Predictions of a model fitted to DFT for possibly hypothetical materials.

We ran ML-r2SCAN meta-GGA on the ZrRu2/silicon (100) contact and found that its interface energy is -0.26 J/m². We ran ML-r2SCAN+rVV10 with HSE06 band edges on the Ruddlesden-Popper Ca3Ti2O7 (100)/stannite Ag2CdSnS4 (001) heterojunction and found that its valence offset (film less substrate) is -1.01 eV. When PdSnSb (P4/nmm) is calculated with ML-HSE06 hybrid DFT, the estimated band gap is 0.00 eV. We ran ML-r2SCAN meta-GGA on Hf3W on amorphous Al2O3 with 2 O/nm² between them (remark: a learned potential made the glass; this method failed a lab check) and found that its effective work function is 3.67 eV. When the (101) surface of ZnPd (P21/m) is calculated with ML-r2SCAN meta-GGA, the work function is 4.66 eV. When orthorhombic Sc2Ni2Pb (Cmmm) is calculated with ML-r2SCAN meta-GGA, the plasma frequency is 4.78 eV. When tetragonal NbMnRh6 (P4/mmm) is calculated with ML-r2SCAN meta-GGA, the energy of formation is -0.40 eV per atom. When the Ti-terminated titanium tin carbide (0001)–palladium (111) interface is calculated with ML-r2SCAN+rVV10 (remark: this method failed a lab check), the work of separation is 5.64 J/m². When amorphous Fe86Ca14 oxynitride with 61% N is calculated with ML-r2SCAN+rVV10 (remark: a learned potential made the glass), the formation energy is -0.83 eV/atom. When cubic AcF3 (Fm-3m) is calculated with ML-r2SCAN meta-GGA, the electronic permittivity by r2SCAN is 2.50. We ran ML-r2SCAN+rVV10 with HSE06 band edges on the nickel disilicide (111)/1L molybdenum ditelluride junction (remark: this method failed a lab check) and found that its electron barrier is 0.61 eV. When the Ta-terminated ditantalum nitride (0001)–bismuth (0001) interface is calculated with ML-r2SCAN+rVV10 (remark: this method failed a lab check), the work of separation is 1.98 J/m².